ML-r²SCAN gives Nb<sub>6</sub>C (P4/mmm, tetragonal) a Debye temperature of 346 K. ML-r²SCAN predicts that Cr2Mo5 (C2/m) has an absorption of a small sphere in water (700 to 1350 nm) of 3.35 μm²/μm³. ML-r²SCAN predicts that Al<sub>4</sub>TiO<sub>8</sub> (C2/m, monoclinic) has a vibrational free energy (100 K) of 88.0 meV/atom. ML-r²SCAN+U predicts that GaCo<sub>3</sub>B<sub>2</sub>Rh<sub>3</sub>O<sub>18</sub> (P-1, triclinic) has a vibrational free energy (50 K) of 84.8 meV/atom. ML-r²SCAN+rVV10 predicts that BaYBi2 (R-3m) has a permittivity at 633 nm (ε2) of 7.5. ML-r²SCAN gives TiPd<sub>12</sub>Cu<sub>3</sub> (P4/mmm, tetragonal) a reflectance (633 nm) of 68.5 %. ML-r²SCAN+rVV10 with HSE06 band edges predicts that the TiAl<sub>3</sub>(112) [I4/mmm]/AlSb(110) [F-43m] contact (remark: this method failed a lab check) has a hole barrier of 0.63 eV. ML-r²SCAN gives Ag<sub>2</sub>LaAuAl<sub>4</sub> (Amm2, orthorhombic) a resistivity times mean free path along best axis of 16.5 ×10⁻¹⁶ Ω m².